| formula | space group | case | functional | remark | result |
|---|---|---|---|---|---|
| B4GaO12Sc3(10-2) surface | C2/c, monoclinic | - | ML-r2SCAN | - | E_surf 0.97 J m⁻² |
| AlSi2Y2 | P-3m1, trigonal | - | ML-r2SCAN | - | bulk modulus B 83 GPa |
| Cd2TeS | P-4m2 | at 300 K | ML-r2SCAN+rVV10 | - | monoisotopic lattice thermal conductivity 4.0 W/m·K |
| SnSiO | Cmcm | (150) surface | ML-r2SCAN | - | WF 4.51 eV |
| GeO16Ti7 | Immm, orthorhombic | neutral O-site vacancy, O-rich growth conditions | ML-r2SCAN | - | ΔEf 4.21 eV |
| amorphous gallium-tellurium-selenium (15 at.% Ga, 80 at.% Te and 5 at.% Se) | - | - | an ML model of a learned potential | - | mass density (ρ) 5.52 g/cm3 |
| AgPt3Sn4(10-10) surface | P6_3/mmc, hexagonal | - | ML-r2SCAN | - | WF 4.41 eV |
| Ba3SrTi4O12 | I4mm | Cu on Ti's site | an ML model of the study of a defect (r2SCAN, against HSE06's band edges, with one trapped carrier's self-interaction removed) | further charges may be stable | E_form (mid-gap Fermi level, growth conditions favoring the defect) 0.39 eV |
| Zr2RuAl3 | P63/mmc | (10-10) surface | ML-r2SCAN | - | WF 3.66 eV |
| β-In0.5Al1.5O3/β-AlGaO3, pseudomorphic on β-Al1.25In0.25Ga0.5O3(001) | - | - | an ML model of a dielectric-dependent hybrid + SOC | this method failed a lab check | valence-band edge of β-Al1.5In0.5O3 above that of β-AlGaO3 -0.09 eV |
| FeHg3Pt5 | Pm | - | ML-r2SCAN | - | plasma frequency 4.42 eV |
| BL V2Se | - | - | ML-r2SCAN+rVV10 | this method failed a lab check | reversible work of separation per unit interface area 0.489 J m⁻² |
| CaCs4I6 | R-3c, rhombohedral | - | ML-r2SCAN | - | predicted band gap 4.37 eV |
| Ba2InIr2Sn3(21-31) surface | R3m, rhombohedral | - | ML-RPBE | - | E_ads of CH3 (RPBE) 0.70 eV |
| amorphous Te-doped Y2O3 (7 cation % Te) | - | - | ML-r2SCAN+rVV10 | a learned potential made the glass | modulus of elasticity in tension 107 GPa |
| MnSi | P4/mmm | (001) surface | ML-BEEF-vdW, on RPBE's structures | - | BEEF-vdW oxygen adsorption energy E_ads -0.83 eV |